# Learned estimates of DFT results for real and hypothetical materials (not calculations)

a-SiO2 covered by AlFe
functional: ML-DFT (r2SCAN)
remark: a learned potential made the glass; this method failed a lab check
effective metal work function: 3.90 eV